SrNiAs (space group I4_1md) / ML-r2SCAN meta-GGA / unscreened intraband plasma energy 3.26 eV
FeRhAs6 (space group C2/m) / ML-r2SCAN meta-GGA / unscreened intraband plasma energy 1.13 eV
ZrRhAg2 (space group I4/mmm) / ML-r2SCAN meta-GGA / unscreened intraband plasma energy 4.23 eV
BaPd2Zn3 (space group Cmcm) / ML-r2SCAN meta-GGA / unscreened intraband plasma energy 3.43 eV
RhIrGaAl (space group F-43m) / ML-r2SCAN meta-GGA / unscreened intraband plasma energy 4.63 eV
BaRa2ZnN (space group P4/mmm) / ML-r²SCAN+rVV10 / unscreened intraband plasma energy 2.49 eV
TiGe7MoPt15 (space group P4/mmm) / ML-r2SCAN meta-GGA / unscreened intraband plasma energy 3.06 eV
MnAuBi3 (space group I222) / ML-r2SCAN meta-GGA / unscreened intraband plasma energy 3.45 eV
CaHg2Au6 (space group P4/mmm) / ML-r2SCAN meta-GGA / unscreened intraband plasma energy 5.69 eV
CaPtAl6 (space group P4/mmm) / ML-r2SCAN meta-GGA / unscreened intraband plasma energy 5.15 eV
LaNAl11 (space group C2/m) / ML-r2SCAN meta-GGA / unscreened intraband plasma energy 5.79 eV
LaZrGe2 (space group P2_1/m) / ML-r2SCAN meta-GGA / unscreened intraband plasma energy 2.82 eV